Rough figures, taken from calculations and perturbed at random

{"compound": "monoclinic HfO2", "system": "complex of a Ca atom occupying a Hf site and Zr substituting for Hf", "method": "approximate HSE06", "binding energy (positive if they attract) (Ca_Hf(-2) + Zr_Hf(0) → Ca_Hf–Zr_Hf(-2)) [eV]": 0.15}